Calculated results with some random noise added

* monoclinic ZrO2, vacancy-Ge pair (VO–GeZr): approximate HSE06 binding energy (positive if they attract) (Fermi level at the conduction band's bottom) 0.93 eV
* HfZrO4 (space group Pc), Al on Zr's site next to Ti on Hf's site, an ordered alloy: approximate HSE06 binding energy (positive if they attract) (between neutral defects) -0.24 eV
* β-Si3N4, Si-B pair (SiN–BSi): approximate HSE06 (remark: B_Si–Si_N can rearrange into a lower defect) binding energy (positive if they attract) (Fermi level at the valence band's top) 3.97 eV
* wurtzite ZnO (space group P63mc), Cu on Zn's site next to interstitial Li: approximate HSE06 binding energy (positive if they attract) (Fermi level at mid-gap) 0.4 eV
* zinc-blende Si0.5Ge0.5, vacancy-C pair (VSi–CSi), ordered mixed crystal: approximate HSE06 (remark: C_Si–v_Si(-2) can rearrange into a lower defect; C_Si–v_Si can rearrange into a lower defect; C_Si(0) can rearrange into a lower defect) binding energy (positive if they attract) (C_Si(0) + v_Si(-2) → C_Si–v_Si(-2)) -0.12 eV
* monoclinic Ga2O3, Ge-C pair (GeGa–CO): approximate HSE06 binding energy (positive if they attract) (C_O(0) + Ge_Ga(+1) → C_O–Ge_Ga(+1)) 0.53 eV
* cubic Sc2O3, vacancy-N pair (VO–NO): approximate HSE06 binding energy (positive if they attract) (N_O(0) + v_O(+2) → N_O–v_O(+2)) 0.07 eV
* A-type La2O3, Zr-Si pair (ZrLa–SiLa): approximate HSE06 (remark: the host may rearrange around Si_La–Zr_La(0)) binding energy (positive if they attract) (Si_La(-1) + Zr_La(+1) → Si_La–Zr_La(0)) 0.78 eV
* alpha-GaN, Mg-Ge pair (MgGa–GeGa): approximate HSE06 binding energy (positive if they attract) (Fermi level at the conduction band's bottom) 0.5 eV
* low quartz (SiO2), K-Ga pair (K_i–Ga_Si): approximate HSE06 (remark: the host may rearrange around Ga_Si–K_i(-2); some electrons of Ga_Si–K_i(-2) may be the host's own; the host may rearrange around K_i(-1)) binding energy (positive if they attract) (Ga_Si(-1) + K_i(-1) → Ga_Si–K_i(-2)) 0.55 eV
* sapphire (Al2O3), H-Si pair (H_i–Si_Al): approximate HSE06 binding energy (positive if they attract) (Si_Al(0) + H_i(-1) → Si_Al–H_i(-1)) 1.93 eV
* monoclinic HfO2 (space group P21/c), S on O's site next to Sc on Hf's site: approximate HSE06 (remark: a level of S_O–Sc_Hf may be missing) binding energy (positive if they attract) (S_O(0) + Sc_Hf(-1) → S_O–Sc_Hf(-1)) 0.58 eV
* 4H-SiC, C-Ge pair (C_i–Ge_Si): approximate HSE06 binding energy (positive if they attract) (Ge_Si(0) + C_i(0) → Ge_Si–C_i(0)) -0.36 eV
* wurtzite AlN (space group P6_3mc), vacancy-S pair (VN–SN): approximate HSE06 binding energy (positive if they attract) (S_N(0) + v_N(-1) → S_N–v_N(-1)) 1.45 eV